Estimated by a model fitted to DFT

We ran ML-estimated r2SCAN+rVV10 on Ba3SiO5(112) with an YAlO3(001) overlayer and found that its interfacial work of separation is 0.81 J/m^2.
We ran ML-estimated r2SCAN+rVV10 on MgSiN2(010) with a BaGeF6(10-10) overlayer and found that its interfacial work of separation is 0.78 J/m^2.
When Pr2O2S(01-11) with a Pt(110) overlayer is calculated with ML-estimated r2SCAN+rVV10 (remark: this method failed a lab check: work of separation), the interfacial work of separation is 1.84 J/m^2.
When Y2C(10-14) with a Ni(100) overlayer is calculated with ML-estimated r2SCAN+rVV10, the interfacial work of separation is 3.02 J/m^2.
When BaAgSb(10-10) with a TaSi2(10-10) overlayer is calculated with ML-estimated r2SCAN+rVV10 (remark: this method failed a lab check: work of separation), the interfacial work of separation is 1.54 J/m^2.
We ran ML-estimated r2SCAN+rVV10 on Sn(101) with a TmTl(100) overlayer and found that its interfacial work of separation is 2.34 J/m^2.
When the interface between Rh(001) and CaTiO3(001) (orthorhombic perovskite type) is calculated with ML-estimated r2SCAN+rVV10 (remark: this method failed a lab check: a work of adhesion's change between two substrates), the interfacial work of separation is 1.5 J/m^2.
We ran ML-estimated r2SCAN+rVV10 on P63/mmc Lu(10-11) on P63/mmc Ti3AlC2(0001) and found that its interfacial work of separation is 3.07 J/m^2.
We ran ML-estimated r2SCAN+rVV10 on P4/nmm CuMnAs(001) on R-3m Ba3As2O8(01-12) (remark: this method failed a lab check: work of separation) and found that its interfacial work of separation is 0.82 J/m^2.
We ran ML-estimated r2SCAN+rVV10 on Y2C3(100) with a ZrAl3(001) overlayer and found that its interfacial work of separation is 2.34 J/m^2.
We ran ML-estimated r2SCAN+rVV10 on HfSe3(001) with a Na3AgO2(001) overlayer and found that its interfacial work of separation is 0.49 J/m^2.
When Ta2O5(111) with a Ta(110) overlayer is calculated with ML-estimated r2SCAN+rVV10 (remark: this method failed a lab check: work of separation), the interfacial work of separation is 2.55 J/m^2.
We ran ML-estimated r2SCAN+rVV10 on LuIr2(110) with a Ti(10-10) overlayer and found that its interfacial work of separation is 5.58 J/m^2.
We ran ML-estimated r2SCAN+rVV10 on Hf(0001) with a ThN(111) overlayer and found that its interfacial work of separation is 3.47 J/m^2.
When NaCl(100) with a SrHg(100) overlayer is calculated with ML-estimated r2SCAN+rVV10 (remark: this method failed a lab check: work of separation), the interfacial work of separation is 0.5 J/m^2.
We ran ML-estimated r2SCAN+rVV10 on Sc2Si2O7(010) with a Mo5Si3(100) overlayer (remark: this method failed a lab check: work of separation) and found that its interfacial work of separation is 1.87 J/m^2.
We ran ML-estimated r2SCAN+rVV10 on Fm-3m NbN(100) on Cmce KO(010) (remark: this method failed a lab check: work of separation) and found that its interfacial work of separation is 0.43 J/m^2.
We ran ML-estimated r2SCAN+rVV10 on TiAl(101) on ZrO2(−111) (baddeleyite structure) (remark: this method failed a lab check: a work of adhesion's change between two substrates) and found that its interfacial work of separation is 1.62 J/m^2.
We ran ML-estimated r2SCAN+rVV10 on the interface between Sr(111) and B-terminated ScB2(0001) (aluminium diboride type) (remark: this method has passed no lab check, and failed one on pairs that react) and found that its interfacial work of separation is 3.15 J/m^2.
We ran ML-estimated r2SCAN+rVV10 on Pd(001) on GeO2(0001) (quartz structure) (remark: this method failed a lab check: a work of adhesion's change between two substrates) and found that its interfacial work of separation is 0.55 J/m^2.
When Im-3m Na(110) on Pm-3m LaPd3(110) is calculated with ML-estimated r2SCAN+rVV10, the interfacial work of separation is 1.69 J/m^2.
When GaSb(110) with a PtGe2(110) overlayer is calculated with ML-estimated r2SCAN+rVV10 (remark: this method failed a lab check: work of separation), the interfacial work of separation is 0.85 J/m^2.
We ran ML-estimated r2SCAN+rVV10 on the interface between Ni(111) and IrO2(100) (rutile type) (remark: this method has passed no lab check, and failed one on pairs that react) and found that its interfacial work of separation is 3.08 J/m^2.
When CsCuO(010) with an In(101) overlayer is calculated with ML-estimated r2SCAN+rVV10 (remark: this method failed a lab check: work of separation), the interfacial work of separation is 0.35 J/m^2.
When the interface between CuPd(110) and Li2O(111) (antifluorite type) is calculated with ML-estimated r2SCAN+rVV10 (remark: this method failed a lab check: a work of adhesion's change between two substrates), the interfacial work of separation is 0.87 J/m^2.
When Co2FeAl(111) with a VNi3(101) overlayer is calculated with ML-estimated r2SCAN+rVV10, the interfacial work of separation is 5.53 J/m^2.
We ran ML-estimated r2SCAN+rVV10 on AlB2(0001) with a CoSn2(110) overlayer and found that its interfacial work of separation is 2 J/m^2.
When Cs2PtC2(10-10) with a Nb5Ge3(101) overlayer is calculated with ML-estimated r2SCAN+rVV10 (remark: this method failed a lab check: work of separation), the interfacial work of separation is 0.88 J/m^2.
We ran ML-estimated r2SCAN+rVV10 on HfN(100) with a Ti2AlN(10-10) overlayer and found that its interfacial work of separation is 1.43 J/m^2.
We ran ML-estimated r2SCAN+rVV10 on Pm-3m YbHg(110) on P-3m1 ZrTe2(0001) and found that its interfacial work of separation is 1.21 J/m^2.
We ran ML-estimated r2SCAN+rVV10 on CoAl(111) with a Ti3AlC(111) overlayer and found that its interfacial work of separation is 4.79 J/m^2.
When BeS(110) with a Cu3Al(100) overlayer is calculated with ML-estimated r2SCAN+rVV10 (remark: this method failed a lab check: work of separation), the interfacial work of separation is 0.73 J/m^2.